# A fitted model's guesses

Task: estimate the ML-hybrid DFT (HSE06) result for CsKH2Cl4 (space group I222).
Answer: estimated band-gap energy 6.7 eV

Q: What does an ML model of a dielectric-dependent hybrid with spin–orbit coupling give for the junction between SrHf0.5Ti0.5O3 and LaGa0.5Sc0.5O3, (001) orientation, at the in-plane lattice constant of AgNbO3 (remark: this method failed a lab check)?
A: The band offset VBM(SrHf0.5Ti0.5O3) − VBM(LaGa0.5Sc0.5O3) is -0.1 eV.

Q: What does ML-RPBE give for the (11-23) surface of Fe2PdAg (space group R-3m)?
A: The ΔE_C (RPBE) is 2.4 eV.

Task: estimate the ML-r2SCANh result for Sc2WO6 (space group P42/mnm).
Answer: static dielectric constant ε_0 33

Task: estimate the ML-hybrid DFT (HSE06) result for Pd12Ag6Mn14Cd15S10 (space group P-4m2).
Answer: estimated band-gap energy 0.0 eV

Q: What does ML-r2SCAN+rVV10 give for paired P-on-Se and Se-on-P antisites in tetraphosphorus triselenide (P4Se3) (space group R-3m) (charge: 0)?
A: The total energy change on exchanging the positions of two nearby atoms is 0.7 eV.

Task: estimate the ML-r2SCAN with hybrid band edges result for amorphous CO2 on 3C-SiC (remark: a learned potential made the glass; this method failed a lab check).
Answer: electron barrier height 3.5 eV

Q: What does ML-DFT (r2SCAN) give for BaCa2WO6 (space group R3)?
A: The hole effective mass is 7 mₑ.

Task: estimate the ML-RPBE result for ZrMg (010) (space group Cmcm).
Answer: RPBE adsorption energy of CO -2.1 eV

Task: estimate the ML-HSE06 with spin–orbit coupling result for the junction between In0.125Al0.6875Ga0.1875N and In0.25Al0.1875Ga0.5625N, (10−10) orientation, at the in-plane lattice constant of ZnO (remark: this method failed a lab check).
Answer: band offset VBM(In0.125Al0.6875Ga0.1875N) − VBM(In0.25Al0.1875Ga0.5625N) -0.4 eV

Task: estimate the ML-DFT (r2SCAN) result for MgRh2Se4 (space group Fd-3m) (remark: without LO-TO splitting).
Answer: top zone-centre optical mode 293 cm-1

Q: What does ML-hybrid DFT (HSE06) give for Cu on the Te site in Cu2ZnGeTe2S2 (space group Pmn21) (remark: further charges may be stable)?
A: The (0/−) thermodynamic transition level above the valence band edge is 0.5 eV.